ML-r2SCAN+rVV10 gives hexagonal MoSe2 (0001) covered by tetragonal CuGaS2 (101) (remark: this method failed a lab check) a work of separation per unit area of 0.26 J/m^2.

ML-r2SCAN+rVV10 predicts that trigonal AgInSe2 (10-14) covered by cubic LiCl (100) (remark: this method failed a lab check) has a work of separation per unit area of 0.28 J/m^2.